These calculated values have been blurred a little, so none is exact

monoclinic HfO2, 1NN complex of Nb occupying one Hf site with one C atom in place of a host O atom by approximate HSE06 → ε(-2/-3) − E_V 4.92 eV
theta-Al2O3 (C2/m), N substituting for O in the first coordination shell of the V_Al defect by approximate HSE06 (remark: N_O–v_Al(+2) can rearrange into a lower defect; N_O–v_Al can rearrange into a lower defect) → location of ε(+2/+1) above the valence band edge 2.37 eV